Estimates from a network trained on simulations

| crystal | functional | remark | predicted Tauc bandgap E_g [eV] |
|---|---|---|---|
| amorphous boron aluminum phosphorus oxide (Al/(B+Al+P) = 0.32, P/(B+Al+P) = 0.1) | ML-r2SCAN with HSE06's shift | a learned potential made the glass; this method failed a lab check | 7.29 |
| a-SiLaZrON (20 at.% Si, 10.6 at.% La, 10.2 at.% Zr, 24.9 at.% O and 34.3 at.% N) | ML-r2SCAN with HSE06's shift | a learned potential made the glass; this method failed a lab check | 3.54 |
| amorphous Fe53B47 oxynitride with 25% N | ML-r2SCAN with HSE06's shift | a learned potential made the glass; this method failed a lab check | 3.73 |
| amorphous tantalum aluminum oxide (Al/(Ta+Al) = 0.33) | ML-r2SCAN with HSE06's shift | a learned potential made the glass; this method failed a lab check | 4.81 |
| 91.3SiO$_{2}$·6.5In$_{2}$O$_{3}$·2.2B$_{2}$O$_{3}$ glass | ML-r2SCAN with HSE06's shift | a learned potential made the glass; this method failed a lab check | 5.26 |
| amorphous Si58Ti31Al11 oxide | ML-r2SCAN with HSE06's shift | a learned potential made the glass; this method failed a lab check | 4.64 |
| amorphous Ge54Ag46 | ML-r2SCAN with HSE06's shift | a learned potential made the glass; this method failed a lab check | 0.74 |
| a-Se-Sb-Te-Ge (24 at.% Sb, 17 at.% Te and 14 at.% Ge, balance Se) | ML-r2SCAN with HSE06's shift | a learned potential made the glass; this method failed a lab check | 1.18 |
| amorphous Si36S64 | ML-r2SCAN with HSE06's shift | a learned potential made the glass; this method failed a lab check | 3.38 |
| amorphous Co49Si35Ge16 oxide | ML-r2SCAN with HSE06's shift | a learned potential made the glass; this method failed a lab check | 4.34 |
| a-SiTiAlON (20.1 at.% Si, 9.2 at.% Ti, 6 at.% Al, 59.6 at.% O and 5.2 at.% N) | ML-r2SCAN with HSE06's shift | a learned potential made the glass; this method failed a lab check | 4.24 |
| amorphous Si38As34Sn28 oxide | ML-r2SCAN with HSE06's shift | a learned potential made the glass; this method failed a lab check | 4.02 |
| amorphous Ta71Ge29 oxide | ML-r2SCAN with HSE06's shift | a learned potential made the glass; this method failed a lab check | 4.86 |
| amorphous Sn53Lu22Si20In5 oxide | ML-r2SCAN with HSE06's shift | a learned potential made the glass; this method failed a lab check | 3.22 |
| amorphous zirconium tantalum lanthanum oxide (Ta/(Zr+Ta+La) = 0.24, La/(Zr+Ta+La) = 0.19) | ML-r2SCAN with HSE06's shift | a learned potential made the glass; this method failed a lab check | 4.99 |
| amorphous P17S65Se18 | ML-r2SCAN with HSE06's shift | a learned potential made the glass; this method failed a lab check | 2.20 |
| a-Se-Te-Ge-As (31 at.% Te, 24 at.% Ge and 4 at.% As, balance Se) | ML-r2SCAN with HSE06's shift | a learned potential made the glass; this method failed a lab check | 1.05 |
| amorphous tantalum aluminum niobium silicon oxide (Al/(Ta+Al+Nb+Si) = 0.14, Nb/(Ta+Al+Nb+Si) = 0.13, Si/(Ta+Al+Nb+Si) = 0.03) | ML-r2SCAN with HSE06's shift | a learned potential made the glass; this method failed a lab check | 4.55 |
| amorphous tellurium calcium phosphorus oxide (Ca/(Te+Ca+P) = 0.37, P/(Te+Ca+P) = 0.05) | ML-r2SCAN with HSE06's shift | a learned potential made the glass; this method failed a lab check | 3.86 |
| amorphous hafnium silicon phosphorus oxide (Si/(Hf+Si+P) = 0.29, P/(Hf+Si+P) = 0.14) | ML-r2SCAN with HSE06's shift | a learned potential made the glass; this method failed a lab check | 5.95 |
| a-S-Se-Hf (33 at.% Se and 7 at.% Hf, balance S) | ML-r2SCAN with HSE06's shift | a learned potential made the glass; this method failed a lab check | 1.83 |
| amorphous hafnium titanium aluminum oxide (Ti/(Hf+Ti+Al) = 0.29, Al/(Hf+Ti+Al) = 0.26) | ML-r2SCAN with HSE06's shift | a learned potential made the glass; this method failed a lab check | 4.30 |
| amorphous tellurium titanium oxide (Te0.53Ti0.47O2) | ML-r2SCAN with HSE06's shift | a learned potential made the glass; this method failed a lab check | 3.61 |
| amorphous Si52Ni48 oxide | ML-r2SCAN with HSE06's shift | a learned potential made the glass; this method failed a lab check | 4.90 |
| a-Ag-S-Sb (8 at.% S and 4 at.% Sb, balance Ag) | ML-r2SCAN with HSE06's shift | a learned potential made the glass; this method failed a lab check | 1.85 |
| amorphous Ge50Sb9Se19Te22 | ML-r2SCAN with HSE06's shift | a learned potential made the glass; this method failed a lab check | 0.43 |
| amorphous silicon phosphorus calcium oxide (P/(Si+P+Ca) = 0.25, Ca/(Si+P+Ca) = 0.11) | ML-r2SCAN with HSE06's shift | a learned potential made the glass; this method failed a lab check | 7.39 |
| a-Te-Ba-Se (32 at.% Ba and 30 at.% Se, balance Te) | ML-r2SCAN with HSE06's shift | a learned potential made the glass; this method failed a lab check | 1.50 |
| amorphous S94Sc6 oxynitride with 20% N | ML-r2SCAN with HSE06's shift | a learned potential made the glass; this method failed a lab check | 4.68 |
| amorphous barium aluminum lanthanum oxide (Al/(Ba+Al+La) = 0.46, La/(Ba+Al+La) = 0.06) | ML-r2SCAN with HSE06's shift | a learned potential made the glass; this method failed a lab check | 4.90 |
| amorphous tantalum silicon oxide (Si/(Ta+Si) = 0.35) | ML-r2SCAN with HSE06's shift | a learned potential made the glass; this method failed a lab check | 4.93 |
| amorphous B87Nb13 oxide | ML-r2SCAN with HSE06's shift | a learned potential made the glass; this method failed a lab check | 4.97 |